Calculated results with some random noise added

baddeleyite-type hafnium dioxide, titanium–barium complex (TiHf–BaHf); approximate HSE; association energy for Ba_Hf^2- + Ti_Hf^0 -> (Ba_Hf–Ti_Hf)^2- (positive if bound) 0.82 eV
4H-carborundum, vacancy–boron complex (VSi–BC); approximate HSE (remark: B_C–v_Si(0) can rearrange into a lower defect; B_C–v_Si can rearrange into a lower defect; v_Si can rearrange into a lower defect); association energy for neutral pair from neutral constituents (positive if bound) 1.85 eV
cubic scandium(III) oxide, hydrogen–aluminum complex (H_i–Al_Sc); approximate HSE; association energy for Al_Sc^0 + H_i^+ -> (Al_Sc–H_i)^+ (positive if bound) 0 eV
diamond cubic elemental silicon, antimony-vacancy complex (VSi–SbSi); approximate HSE (remark: the host may rearrange around v_Si(-2)); association energy for Sb_Si^+ + V_Si^2- -> (Sb_Si–V_Si)^- (positive if bound) 1.65 eV
θ-Al2O3 in C2/m, Ga on Al's site next to Hf on Al's site; approximate HSE; association energy for Ga_Al^0 + Hf_Al^- -> (Ga_Al–Hf_Al)^- (positive if bound) 0.79 eV
tetragonal germanium oxide, silicon–antimony complex (SiGe–SbGe); approximate HSE; association energy for neutral pair from neutral constituents (positive if bound) -0.16 eV
wurtzite gallium mononitride in P6_3mc, hexagonal, oxygen–cadmium complex (ON–CdGa); approximate HSE; association energy for neutral pair from neutral constituents (positive if bound) 3.21 eV
wurtzite AlN in P63mc, S on N's site next to Zn on Al's site; approximate HSE; association energy for S_N^+ + Zn_Al^0 -> (S_N–Zn_Al)^+ (positive if bound) 0.61 eV
zinc-blende boron monoarsenide, silicon–carbon complex (SiAs–CAs); approximate HSE; association energy for neutral pair from neutral constituents (positive if bound) -0.57 eV
alpha-quartz silicon(IV) oxide, phosphorus–hafnium complex (PSi–HfSi); approximate HSE (remark: Hf_Si–P_Si(-1) has rearranged away from the named sites; the host may rearrange around Hf_Si–P_Si(-1)); association energy for Hf_Si^0 + P_Si^- -> (Hf_Si–P_Si)^- (positive if bound) 1.19 eV
beta-gallia in C2/m, monoclinic, sulfur–beryllium complex (SO–BeGa); approximate HSE (remark: S_O(+4) may not be converged; the host may rearrange around S_O(+4)); association energy for Be_Ga^- + S_O^4+ -> (Be_Ga–S_O)^3+ (positive if bound) 2.88 eV
zinc-blende GaAs in F-43m, B on Ga's site next to B on Ga's site; approximate HSE; association energy for B_Ga^0 + B_Ga^0 -> (B_Ga–B_Ga)^0 (positive if bound) 0.04 eV
zincite (zinc monoxide), lithium–magnesium complex (Li_i–Mg_Zn); approximate HSE; association energy for Mg_Zn^0 + Li_i^+ -> (Mg_Zn–Li_i)^+ (positive if bound) -0.09 eV
rhombohedral LaAlO3 in R-3c, Si on Al's site next to Sr on La's site; approximate HSE; association energy for Si_Al^+ + Sr_La^- -> (Si_Al–Sr_La)^0 (positive if bound) 0.34 eV
HfZrO4 (hafnium zirconate) in Pc, monoclinic, yttrium–tantalum complex (YZr–TaHf), an ordered alloy; approximate HSE; association energy for Ta_Hf^+ + Y_Zr^0 -> (Ta_Hf–Y_Zr)^+ (positive if bound) -0.21 eV
diamond-cubic germanium in Fd-3m, cubic, oxygen–boron complex (O_i–B_Ge); approximate HSE; association energy for neutral pair from neutral constituents (positive if bound) 1.05 eV
rutile tin(IV) oxide in P4_2/mnm, tetragonal, vacancy–tantalum complex (VSn–TaSn); approximate HSE (remark: the host may rearrange around Ta_Sn–v_Sn(0); Ta_Sn–v_Sn can rearrange into a lower defect; v_Sn(0) can rearrange into a lower defect; the host may rearrange around v_Sn(0); v_Sn can rearrange into a lower defect); association energy for neutral pair from neutral constituents (positive if bound) 2.6 eV
tetragonal SrTiO3 in I4/mcm, Mg on Ti's site next to Sc on Ti's site; approximate HSE (remark: sensitive to the host's soft mode; the perfect host can distort, which the reference lacks); association energy for Mg_Ti^2- + Sc_Ti^- -> (Mg_Ti–Sc_Ti)^3- (positive if bound) -0.3 eV
tetragonal tin(II) oxide, hydrogen–nitrogen complex (H_i–N_O); approximate HSE; association energy for N_O^- + H_i^+ -> (N_O–H_i)^0 (positive if bound) 0.65 eV
beta-trisilicon tetranitride, silicon–boron complex (SiN–BSi); approximate HSE (remark: B_Si–Si_N(0) can rearrange into a lower defect; B_Si–Si_N can rearrange into a lower defect); association energy for E_F = E_v + E_g/2 (positive if bound) 1.98 eV
h-boron nitride in P6_3/mmc, hexagonal, vacancy–aluminum complex (VN–AlB); approximate HSE; association energy for E_F = E_v + E_g/2 (positive if bound) 2.87 eV
rock-salt magnesium monoxide, nitrogen–fluorine complex (NO–FO); approximate HSE; association energy for E_F = E_v + E_g/2 (positive if bound) 0.41 eV
anatase titanium(IV) oxide, fluorine–aluminum complex (FO–AlTi); approximate HSE; association energy for Al_Ti^0 + F_O^+ -> (Al_Ti–F_O)^+ (positive if bound) -0.33 eV
zinc-blende CdTe in F-43m, Na on Cd's site next to Na on Cd's site; approximate HSE (remark: a lower state of Na_Cd–Na_Cd(0) may be missing); association energy for Na_Cd^- + Na_Cd^- + 2 h⁺ -> (Na_Cd–Na_Cd)^0 (positive if bound) 1.05 eV
HfSiO4 in I41/amd, F on O's site next to F on O's site; approximate HSE (remark: F_O–F_O(0) has rearranged away from the named sites; the host may rearrange around F_O–F_O(0)); association energy for neutral pair from neutral constituents (positive if bound) 2.35 eV
bixbyite indium sesquioxide, silicon–magnesium complex (SiIn–MgIn); approximate HSE; association energy for Mg_In^0 + Si_In^+ -> (Mg_In–Si_In)^+ (positive if bound) 0.8 eV
monoclinic zirconium oxide, yttrium–strontium complex (YZr–SrZr); approximate HSE; association energy for Sr_Zr^2- + Y_Zr^- -> (Sr_Zr–Y_Zr)^3- (positive if bound) -0.32 eV
2H-molybdenum(IV) sulfide, nitrogen–carbon complex (NS–CS); approximate HSE; association energy for C_S^0 + N_S^- -> (C_S–N_S)^- (positive if bound) 0.72 eV